Values estimated by a neural network for real and hypothetical materials (not simulated directly):

Q: What does ML-r2SCAN+rVV10 give for Rb₂CdCl₂F₂ (I4/mmm)?
A: The effective mass of electrons in the (001) plane is 0.53 m₀.